Neural-network predictions for possibly hypothetical materials (not first-principles results):

With ML-r²SCAN with HSE06 band edges, we obtain for SrGe on c-BN(001) (remark: this method failed a lab check) an electron barrier of 2.78 eV.
With ML-r²SCAN with HSE06 band edges, we obtain for the VIr–germanium(111) interface (remark: this method failed a lab check) an electron barrier of 0.61 eV.
With ML-r²SCAN with HSE06 band edges, we obtain for the PtSn2–zinc oxide (0001) interface (remark: this method failed a lab check) an electron barrier of -0.24 eV.
Calculations on the hafnium digermanide–silicon(001) interface with ML-r²SCAN with HSE06 band edges (remark: this method failed a lab check) yield an electron barrier of 0.32 eV.
Calculations on the VPd3–indium phosphide (001) interface with ML-r²SCAN with HSE06 band edges (remark: this method failed a lab check) yield an electron barrier of 0.41 eV.
Calculations on the HfRh3–gallium phosphide (001) interface with ML-r²SCAN with HSE06 band edges (remark: this method failed a lab check) yield an electron barrier of 1.12 eV.
With ML-r²SCAN with HSE06 band edges, we obtain for the Hf2Ga3–diamond(001) interface (remark: this method failed a lab check) an electron barrier of 3.91 eV.
With ML-r²SCAN with HSE06 band edges, we obtain for the Nb5Sb4–aluminum arsenide (001) interface (remark: this method failed a lab check) an electron barrier of 0.88 eV.
Calculations on the Pd3Sn–diamond(110) interface with ML-r²SCAN with HSE06 band edges (remark: this method failed a lab check) yield an electron barrier of 4.00 eV.
With ML-r²SCAN with HSE06 band edges, we obtain for the ZrZn2–silicon(111) interface, with interfacial Se (remark: this method failed a lab check) an electron barrier of 0.35 eV.
Calculations on the Pt3In–silicon(111) interface, with interfacial Be with ML-r²SCAN with HSE06 band edges (remark: this method failed a lab check) yield an electron barrier of 0.77 eV.
With ML-r²SCAN with HSE06 band edges, we obtain for TaSn2 on Si(001), with segregated N (remark: this method failed a lab check) an electron barrier of 0.54 eV.
With ML-r²SCAN with HSE06 band edges, we obtain for Ni2B on β-Ga2O3(-201) (remark: this method failed a lab check) an electron barrier of 0.12 eV.
With ML-r²SCAN with HSE06 band edges, we obtain for the niobium–N-terminated diamond(001) interface (remark: this method failed a lab check) an electron barrier of 3.51 eV.
Calculations on TiRu on α-Ga2O3(0001) with ML-r²SCAN with HSE06 band edges (remark: this method failed a lab check) yield an electron barrier of 0.24 eV.
Calculations on the La5Si3–N-terminated diamond(001) interface with ML-r²SCAN with HSE06 band edges (remark: this method failed a lab check) yield an electron barrier of 3.47 eV.
Calculations on the copper disulfide–6H-SiC(000-1) interface with ML-r²SCAN with HSE06 band edges (remark: this method failed a lab check) yield an electron barrier of 1.11 eV.
With ML-r²SCAN with HSE06 band edges, we obtain for the Ti2Pd–germanium(001) interface (remark: this method failed a lab check) an electron barrier of 0.45 eV.
With ML-r²SCAN with HSE06 band edges, we obtain for the niobium carbide–zinc telluride (110) interface (remark: this method failed a lab check) an electron barrier of 1.05 eV.
Calculations on the strontium monogermanide–aluminum phosphide (001) interface with ML-r²SCAN with HSE06 band edges (remark: this method failed a lab check) yield an electron barrier of 0.45 eV.
Calculations on the lanthanum monoselenide–InGaAs2(001) interface with ML-r²SCAN with HSE06 band edges (remark: this method failed a lab check) yield an electron barrier of -0.07 eV.
Calculations on the C49-TiSi2–SiGe(110) interface with ML-r²SCAN with HSE06 band edges (remark: this method failed a lab check) yield an electron barrier of 0.64 eV.
Calculations on the Zr2Pd–H-terminated diamond(001) interface with ML-r²SCAN with HSE06 band edges (remark: this method failed a lab check) yield an electron barrier of 4.37 eV.
Calculations on the Ti4P3–Ga2AsP(001) interface with ML-r²SCAN with HSE06 band edges (remark: this method failed a lab check) yield an electron barrier of 1.06 eV.